Machine-learning estimates, not calculations

estimated hybrid DFT (HSE06) run on fluorite calcium fluoride, Ag_Ca-Co_i complex finished: binding energy (positive if they attract) (Ag_Ca(0) + Co_i(+3) → Ag_Ca–Co_i(+3)) = 0.64 eV
ML-predicted DFT (r2SCAN) run on TiN (titanium mononitride), N-vacancy-assisted migration of N-site Ga finished: migration barrier = 3.69 eV
ML-hybrid DFT (HSE06) run on beta-Si3N4 (P63/m), Se on N's site next to interstitial H finished: binding energy (positive if they attract) (Se_N(+1) + H_i(-1) → Se_N–H_i(0)) = 1.31 eV
estimated hybrid DFT (HSE06) run on Ge (germanium), Sn_Ge-F_i complex finished: binding energy (positive if they attract) (Sn_Ge(0) + F_i(+1) → Sn_Ge–F_i(+1)) = -0.02 eV
estimated hybrid DFT (HSE06) run on ordered Hf0.5Zr0.5O2 (Pc), C_Hf-N_O complex, modeled as an ordered alloy (remark: shallow levels aren't counted) finished: transition level above valence band (+5/+4) = 1.4 eV
ML-predicted hybrid DFT (HSE06) run on monoclinic hafnia (P21/c), Se_O-V_O complex (remark: shallow levels aren't counted) finished: transition level below conduction band (-1/-2) = 0.29 eV
ML-estimated hybrid DFT (HSE06) run on diamond (carbon), S_C-Li_i complex (remark: shallow levels aren't counted) finished: transition level above valence band (+3/+2) = 0.65 eV
surrogate hybrid DFT (HSE06) run on zinc-blende InP (F-43m), vacancy of In next to interstitial Ni finished: binding energy (positive if they attract) (v_In(-1) + Ni_i(0) → v_In–Ni_i(-1)) = 2.08 eV
ML-estimated hybrid DFT (HSE06) run on GaN (gallium(III) nitride), Be interstitial next to a vanadium interstitial finished: binding energy (positive if they attract) (between neutral defects) = 1.24 eV
ML-hybrid DFT (HSE06) run on 4H-SiC (P63mc), Co on Si's site next to S on C's site (remark: shallow levels aren't counted) finished: transition level below conduction band (+2/+1) = 2.97 eV
ML-hybrid DFT (HSE06) run on quartz-type germania, P_Ge-Cl_i complex (remark: shallow levels aren't counted) finished: transition level above valence band (+2/+1) = 2.4 eV
ML-estimated hybrid DFT (HSE06) run on HfSiO4 (I41/amd), Ge on Hf's site next to a vacancy of O finished: binding energy (positive if they attract) (Ge_Hf(0) + v_O(0) → Ge_Hf–v_O(0)) = 1.41 eV
surrogate hybrid DFT (HSE06) run on beta-Ga2O3 (C2/m), Y on Ga's site next to interstitial vanadium (V, which isn't a vacancy) (remark: shallow levels aren't counted) finished: transition level above valence band (+2/+1) = 3.11 eV
ML-hybrid DFT (HSE06) run on InGaZnO4 (P2/m), Ba on Ga's site next to interstitial Co, an ordered alloy finished: binding energy (positive if they attract) (between neutral defects) = 2.37 eV
ML-estimated hybrid DFT (HSE06) run on monoclinic ZrO2 (P21/c), Zn on Zr's site next to Zn on Zr's site (remark: shallow levels aren't counted) finished: transition level above valence band (0/-1) = 1.26 eV
ML-predicted hybrid DFT (HSE06) run on Si (silicon), Li_i-Li_i complex finished: binding energy (positive if they attract) (between neutral defects) = -0.03 eV